Estimates from a network trained on simulations.

crystal & space group & system & method & remark & (+/0) charge transition level above the VBM [eV] \\
\hline
TlPbWO4 & C2 & N on O's site & ML-r2SCAN with HSE06 band edges & further charges may be stable & 0.5 \\
Rb2Ti4O9 (rubidium tetratitanate) & C2/m & O vacancy (V_O) & ML-r2SCAN with HSE06 band edges & further charges may be stable & 4.1 \\